Machine-learning estimates, not calculations

surrogate DFT-HSE06 gives the N–Fe complex (N_i–Fe_i) in 4H-SiC (remark: shallow levels aren't counted) a (+1/0) charge transition level above the VBM of 1.74 eV. ML-DFT-r2SCAN predicts that Y diffusing interstitially in MgO (space group No. 225) (rock-salt, q = +3) has a migration barrier of 2.31 eV. ML-estimated DFT-HSE06 gives the Li–vacancy complex (Li_i–Va_Al) in wurtzite AlN (space group No. 186) (remark: shallow levels aren't counted) a (0/-1) charge transition level above the VBM of 1.65 eV. surrogate DFT-HSE06 gives the N–Lu complex (N_O–Lu_Hf) in monoclinic HfO2 (space group No. 14) an E_bind (Lu_Hf (q = -1) + N_O (q = +5) ⇌ (Lu_Hf-N_O) (q = +4), positive = bound) of 1.4 eV. ML-predicted DFT-HSE06 predicts that the La–Cu complex (La_Zr–Cu_Zr) in HfZrO4 (space group No. 7) (ordered mixed crystal) has an E_bind (neutral defects, positive = bound) of 1.24 eV. surrogate DFT-HSE06 predicts that the Na–Be complex (Na_In–Be_In) in cubic In2O3 (remark: shallow levels aren't counted) has a (+1/0) charge transition level above the VBM of 0.67 eV. estimated DFT-HSE06 predicts that Sc on Ge's site next to interstitial O in alpha-quartz GeO2 (space group P3121) (remark: shallow levels aren't counted) has a (+1/0) charge transition level above the VBM of 1.55 eV. ML-estimated DFT-HSE06 predicts that the Si–Mn complex (Si_i–Mn_i) in zircon-type HfSiO4 has an E_bind (Mn_i (q = +1) + Si_i (q = +4) ⇌ (Mn_i-Si_i) (q = +5), positive = bound) of -0.99 eV. ML-predicted DFT-HSE06 predicts that the Ta–Hf complex (Ta_Al–Hf_Al) in rhombohedral perovskite LaAlO3 (remark: shallow levels aren't counted) has a (+2/+1) charge transition level above the VBM of 4.6 eV. ML-predicted DFT-HSE06 gives the Ni–In complex (Ni_i–In_Ga) in wurtzite GaN an E_bind (EF at the VBM, positive = bound) of 0.02 eV. ML-estimated DFT-HSE06 predicts that the Cl–Al complex (Cl_i–Al_C) in cubic diamond (C) has an E_bind (Al_C (q = 0) + Cl_i (q = +1) ⇌ (Al_C-Cl_i) (q = +1), positive = bound) of 1.77 eV. surrogate DFT-HSE06 predicts that Al on Sr's site next to Mg on Ti's site in tetragonal SrTiO3 (space group I4/mcm) (remark: shallow levels aren't counted) has a (+1/-1) charge transition level above the VBM of 0.82 eV. ML-DFT-HSE06 gives the Li–S complex (Li_i–S_Ge) in diamond-cubic Ge (remark: shallow levels aren't counted) a (+1/-1) charge transition level above the VBM of 0.73 eV. ML-predicted DFT-HSE06 predicts that the vacancy–vacancy complex (Va_N–Va_N) in beta-Si3N4 has an E_bind (Va_N (q = -2) + Va_N (q = -1) ⇌ (Va_N-Va_N) (q = -3), positive = bound) of 0.6 eV. estimated DFT-HSE06 gives the F–Al complex (F_i–Al_Ga) in beta-Ga2O3 (remark: shallow levels aren't counted) a (+1/0) charge transition level above the VBM of 0.58 eV. ML-DFT-HSE06 gives the C–Ge complex (C_i–Ge_Al) in α-Al2O3 an E_bind (Ge_Al (q = +1) + C_i (q = -2) ⇌ (Ge_Al-C_i) (q = -1), positive = bound) of 2.04 eV.